Within ML-r²SCAN+rVV10 with HSE06 band edges, monolayer GeS on Rh(110) (remark: this method failed a lab check) is found to have a Φ$_{Bn}$ of 0.98 eV.
TiC(100)/1L GaSe was studied in ML-r²SCAN+rVV10 with HSE06 band edges (remark: this method failed a lab check), where its Φ$_{Bn}$ equals 1.04 eV.
Nb$_{2}$CS$_{2}$/1L MoTe$_{2}$ was studied in ML-r²SCAN+rVV10 with HSE06 band edges (remark: this method failed a lab check), where its Φ$_{Bn}$ equals 1.39 eV.
Within ML-r²SCAN+rVV10 with HSE06 band edges, Mg(0001)/1L PbI$_{2}$ (remark: this method failed a lab check) is found to have a Φ$_{Bn}$ of -0.28 eV.